Machine-learning estimates, not calculations

alpha-Al2O3, Ge on Al's site next to interstitial Cr by surrogate HSE06 (remark: shallow levels aren't counted) → 0/-1 ionization level above the VBM 5.82 eV
SiC (P63mc), Mo_Si–V_Si pair in charge state -1, 4H by surrogate r2SCAN → kinetic barrier to long-range diffusion 3.75 eV
zinc-blende AlAs, diffusing Sn interstitials [+1] by ML-predicted r2SCAN → migration enthalpy 1.29 eV
Hf0.5Zr0.5O2 in hafnia's polar orthorhombic form, with Hf and Zr in alternate (001) planes, Al occupying one Hf site and an extra Cu atom between lattice sites side by side by ML-estimated HSE06 → binding energy (attraction positive) for Al_Hf(-1) + Cu_i(-1) → Al_Hf–Cu_i(-2) 0.37 eV
wurtzite ZnO, N on O's site next to Ti on Zn's site by estimated HSE06 → neutral-state association energy 2.59 eV
bixbyite Y2O3, Mn on Y's site next to interstitial O by ML-predicted HSE06 (remark: shallow levels aren't counted) → ε(0/-1) above the valence band maximum 1.9 eV
antiferrodistortive SrTiO3, nearest-neighbor pair of a Co atom at an interstitial site and Be in place of one Sr atom by ML-predicted HSE06 → Fermi-level-dependent binding energy at the conduction band's bottom 1.07 eV
c-BN, Ta substituting for B paired with a C atom at an interstitial site by ML-predicted HSE06 → energy released by the reaction Ta_B(+2) + C_i(0) → Ta_B–C_i(+2) 1.24 eV
polar orthorhombic HfO2, complex of Zr in place of one Hf atom and a Ni interstitial by ML-predicted HSE06 → energy gain upon Zr_Hf(0) + Ni_i(-1) → Zr_Hf–Ni_i(-1) 0.23 eV
β-Si3N4, P substituting for Si and one Zn atom in place of a host Si atom side by side by ML-estimated HSE06 → binding energy (positive if they attract) (Fermi level at mid-gap) 1.48 eV
anatase TiO2, single I atom replacing O next to one S atom in place of a host O atom by ML-estimated HSE06 (remark: shallow levels aren't counted) → transition level above valence band (+8/+7) 0.54 eV
diamond-cubic Ge, vacancy left by a missing Ge atom and an extra C atom between lattice sites side by side by ML-predicted HSE06 (remark: shallow levels aren't counted) → transition level below conduction band (+1/0) 0.68 eV
zinc-blende GaAs (F-43m), La on Ga's site next to P on Ga's site by ML-HSE06 → E_B (neutral) 0.39 eV
bixbyite In2O3, 0 state of W_In + V_In complex by ML-estimated HSE06 → migration barrier 3.28 eV
2H-MoS2 (P63/mmc), Re atom occupying a Mo site paired with an extra, interstitial K atom by ML-HSE06 → complex binding energy, Re_Mo(+1) + K_i(+1) → Re_Mo–K_i(+2) -0.43 eV
HfSiO4 (I41/amd), As_Si substitution next to substitutional fluorine on the oxygen sublattice by ML-predicted HSE06 → neutral binding energy 4.22 eV
zinc-blende SiGe (F-43m), Pt on Ge's site next to vanadium (V, which isn't a vacancy) on Si's site, an ordered alloy by surrogate HSE06 (remark: shallow levels aren't counted) → transition level above valence band (-1/-2) 0.99 eV
diamond cubic Si, B_Si-S_Si complex by ML-estimated HSE06 (remark: shallow levels aren't counted) → location of ε(+1/0) above the valence band edge 0.84 eV
diamond (C), Al occupying one C site in the first coordination shell of one Pd atom in place of a host C atom by surrogate HSE06 → binding energy (Fermi level at mid-gap) 1.26 eV
ceria (CeO2), one Zn atom in place of a host Ce atom adjacent to one Cl atom in an interstitial position by ML-HSE06 (remark: shallow levels aren't counted) → ε(+3/+2) above the valence band maximum 0.45 eV
Si2N2O (Cmc21), Ga_O substitution paired with S substituting for O by ML-HSE06 (remark: shallow levels aren't counted) → location of ε(-2/-3) above the valence band edge 5.77 eV
zinc-blende ZnTe, S atom at an interstitial site in the +1 charge state by surrogate r2SCAN → migration enthalpy 0.59 eV
ZrN, Cl_Zr bound to a nearest-neighbour Zr vacancy, rock-salt by ML-r2SCAN → migration energy 3.04 eV
wurtzite GaN, one Y atom in place of a host Ga atom and the In-on-Ga substitution side by side by ML-estimated HSE06 → fixed-charge binding energy for In_Ga(0) + Y_Ga(0) → In_Ga–Y_Ga(0) -0.05 eV
alpha-quartz GeO2, C at an interstitial site as a nearest neighbour of the V_O defect by ML-estimated HSE06 → complex binding energy, v_O(0) + C_i(0) → v_O–C_i(0) 1.53 eV
β-Ga2O3, Ca in place of one Ga atom paired with interstitial N by estimated HSE06 (remark: shallow levels aren't counted) → transition level above valence band (+1/0) 1.78 eV
monoclinic ZrO2, Sc on the Zr sublattice paired with the Cu_Zr substitutional defect at nearest-neighbour distance by ML-HSE06 → complex binding energy, Cu_Zr(0) + Sc_Zr(-1) → Cu_Zr–Sc_Zr(-1) 0.5 eV
wurtzite AlN (P63mc), As_N-Li_Al pair by surrogate HSE06 → binding energy (positive if they attract) (Fermi level at the conduction band's bottom) 0.43 eV
α-quartz SiO2, one Re atom in place of a host Si atom in the first coordination shell of an empty O lattice site by ML-HSE06 → reaction energy gain for Re_Si(-1) + v_O(0) → Re_Si–v_O(-1) 1.72 eV
rhombohedral LiTaO3, mobile interstitial Ar [0] by estimated HSE06 → rate-limiting migration barrier 0.93 eV
GaSb (F-43m), La migration by the vacancy mechanism, zinc-blende, on Ga's site, paired with a vacancy of Ga, charge +3 by estimated r2SCAN → migration barrier 2.11 eV
rock-salt MgO, single Ni interstitial and the Be_i defect on neighbouring sites by ML-predicted HSE06 (remark: shallow levels aren't counted) → +4/+3 level relative to the VBM 1.55 eV